Machine-learning estimates, not calculations

Ti5Se4(100) covered by Gd2BiO2(001) by ML-r2SCAN+rVV10 -> separation work 1.47 J/m^2
NaBiO3(0001) covered by NbSi2(0001) by ML-r2SCAN+rVV10 (remark: this method failed a lab check: work of separation) -> separation work 4.47 J/m^2
WS2(0001) covered by NdGaO3(110) by ML-r2SCAN+rVV10 -> separation work 0.44 J/m^2
I-42m Cu2CdSiTe4(110) on F-43m ScNiSb(110) by ML-r2SCAN+rVV10 -> separation work 1.46 J/m^2
hexagonal NbN(10-12) covered by Ni3P(110) by ML-r2SCAN+rVV10 -> separation work 3.63 J/m^2
Pm-3m HoRh(110) on P-3m1 Ba3MgNb2O9(11-20) by ML-r2SCAN+rVV10 (remark: this method failed a lab check: work of separation) -> separation work 1.78 J/m^2
Na2PtO2(011) covered by Ni3C(01-12) by ML-r2SCAN+rVV10 (remark: this method failed a lab check: work of separation) -> separation work 1.28 J/m^2
ZrSe3(001) covered by Ni2In3(0001) by ML-r2SCAN+rVV10 (remark: this method failed a lab check: work of separation) -> separation work 0.78 J/m^2
LaH2(111) covered by Zr3Al3C5(0001) by ML-r2SCAN+rVV10 -> separation work 2.12 J/m^2
tetragonal YSi2(101) covered by NbIr3(100) by ML-r2SCAN+rVV10 -> separation work 5.04 J/m^2
La2BiO2(101) covered by TaC(100) by ML-r2SCAN+rVV10 -> separation work 1.18 J/m^2
Si2N2O(100) covered by ScAl3N4(010) [wurtzite (11-20)] by ML-r2SCAN+rVV10 -> separation work 3.48 J/m^2
ZnAl2Te4(100) covered by VNi3(101) by ML-r2SCAN+rVV10 (remark: this method failed a lab check: work of separation) -> separation work 2.22 J/m^2
trigonal GeO2(10-10) covered by K2Te(111) by ML-r2SCAN+rVV10 -> separation work 1.13 J/m^2
body-centered cubic W(100) covered by NbRu(110) by ML-r2SCAN+rVV10 -> separation work 5.76 J/m^2
I41md NbP(101) on P-6m2 TaN(10-10) by ML-r2SCAN+rVV10 -> separation work 1.64 J/m^2
DyCl3(010) covered by Mo2N(100) by ML-r2SCAN+rVV10 (remark: this method failed a lab check: work of separation) -> separation work 0.84 J/m^2
Nb3Al2C(110) covered by YbHg(110) by ML-r2SCAN+rVV10 -> separation work 2.38 J/m^2
Sr3P2O8(01-12) covered by TmMg(110) by ML-r2SCAN+rVV10 (remark: this method failed a lab check: work of separation) -> separation work 1.29 J/m^2
CoSn2(110) covered by ZrN(100) by ML-r2SCAN+rVV10 -> separation work 1.48 J/m^2
Fddd InOF(011) on I41/amd ThSiO4(110) by ML-r2SCAN+rVV10 -> separation work 1.46 J/m^2
ZrSi2(010) covered by SrSn(001) by ML-r2SCAN+rVV10 -> separation work 1.64 J/m^2
SrAgP(10-12) covered by Al(100) by ML-r2SCAN+rVV10 (remark: this method failed a lab check: work of separation) -> separation work 1.39 J/m^2
I41/amd WB(001) on Fm-3m SrS(100) by ML-r2SCAN+rVV10 (remark: this method failed a lab check: work of separation) -> separation work 1.1 J/m^2